At the ML-r2SCAN+U level, Nb3Cr3P3S3O26 (P2_1/m) shows an energy of the next same-spin conduction band above the lowest conduction band of 0.02 eV.

According to ML-r2SCAN with spin–orbit coupling, CuPt(AlO3)2 (R-3) has a coefficient α of the SOC-induced valence-band spin splitting of 0.0000 eV Å.

At the ML-r2SCAN level, Ca2Pr2Mg17AlCo2 (C2/c) shows an interband ε2 at 3 eV of 9.0.

According to ML-r2SCAN, Ca4Si3 (C2/m) has a C12 of 25 GPa.